A fitted model's guesses for possibly hypothetical materials (not simulated directly):

[ML-r²SCAN] Cu9In2Gd6La3O20 [No. 8], (010) surface plane: H2O adsorption energy (r2SCAN) = -1.14 eV
[an ML model of the study of adsorption in HSE06 (starting from r2SCAN's structures)] Ga6Ca2Sr [No. 191], (11-20) surface plane: HSE06 adsorption energy of H = -0.49 eV
[an ML model of the study of adsorption in HSE06 (starting from r2SCAN's structures)] Sr2MgZrCo2 [Amm2], (001) surface: HSE06 adsorption energy of H = -0.73 eV
[ML-RPBE] SnPtCd [No. 189], (11-21) surface plane: energy of hydrogen adsorption with the revised Perdew–Burke–Ernzerhof (RPBE) functional = -0.03 eV
[ML-RPBE] CuPt6Fe [No. 123], (111) surface plane: energy of hydrogen adsorption with the revised Perdew–Burke–Ernzerhof (RPBE) functional = -0.38 eV
[ML-RPBE] MgSiNP [No. 9], (010) surface plane: energy of hydrogen adsorption with the revised Perdew–Burke–Ernzerhof (RPBE) functional = -0.10 eV
[ML-RPBE] CoTb2CaGe4 [No. 6], (010) surface plane: energy of nitrogen adsorption with the revised Perdew–Burke–Ernzerhof (RPBE) functional = -0.22 eV
[ML-r²SCAN] Ga3PtSm [No. 119], (001) surface plane: meta-GGA (r2SCAN) adsorption energy for *F = -2.14 eV
[ML-RPBE] TaInO2 [No. 2], (001) surface plane: energy of oxygen adsorption with the revised Perdew–Burke–Ernzerhof (RPBE) functional = 0.35 eV
[ML-RPBE] Ir2Mo15CrTi15 [No. 12], (001) surface plane: energy of hydrogen adsorption with the revised Perdew–Burke–Ernzerhof (RPBE) functional = -0.86 eV
[an ML model of the study of adsorption in HSE06 (starting from r2SCAN+rVV10's structures)] vanadium disulfide [No. 5], (20-3) surface plane: ΔE_ads(CO) at the HSE06 level = -0.45 eV
[an ML model of the study of adsorption in HSE06 (starting from r2SCAN's structures)] praseodymium oxyiodide [No. 129], (110) surface plane: HSE06 adsorption energy of S = 0.57 eV
[ML-RPBE] Bi7Cu4S12 [C2/m], (20-1) surface: ΔE_ads(CO) at the RPBE level = -0.26 eV
[ML-RPBE] Li4SrO [P4/nmm], (001) surface: energy of chlorine adsorption with the revised Perdew–Burke–Ernzerhof (RPBE) functional = -2.69 eV
[ML-RPBE] Rh2Hf2Y [No. 139], (310) surface plane: ΔE_ads(CO) at the RPBE level = -2.14 eV
[ML-RPBE] UNiTlS3 [No. 63], (001) surface plane: energy of hydrogen adsorption with the revised Perdew–Burke–Ernzerhof (RPBE) functional = 0.30 eV
[an ML model of the study of adsorption in HSE06 (starting from r2SCAN's structures)] Hf2Lu2N3 [No. 12], (31-1) surface plane: ΔE_ads(OH) at the HSE06 level = -2.23 eV
[an ML model of the study of adsorption in HSE06+D4 (starting from r2SCAN's structures)] Cd2Ge2AsP3 [C2], (100) surface: HSE06+D4 adsorption energy of hydrogen = -0.27 eV
[an ML model of the study of adsorption in HSE06 (starting from r2SCAN's structures)] NbRu2O6 [No. 113], (210) surface plane: HSE06 adsorption energy of H = -1.21 eV
[ML-RPBE] AgCu4Hf [No. 216], (111) surface plane: energy of oxygen adsorption with the revised Perdew–Burke–Ernzerhof (RPBE) functional = -1.21 eV
[an ML model of the study of adsorption in HSE06+D4 (starting from r2SCAN's structures)] Pt16Pd3Mg4Hf6 [No. 55], (110) surface plane: CO adsorption energy (HSE06+D4) = -1.78 eV
[ML-RPBE] ScPtC2 [P4/nmm], (001) surface: energy of carbon adsorption with the revised Perdew–Burke–Ernzerhof (RPBE) functional = 3.00 eV
[ML-RPBE] Nb4B [Pmmn], (001) surface: ΔE_ads(CH3) at the RPBE level = -0.08 eV
[an ML model of the study of adsorption in HSE06+D4 (starting from r2SCAN's structures)] Ga3Pr2 [No. 64], (010) surface plane: CO adsorption energy (HSE06+D4) = -1.38 eV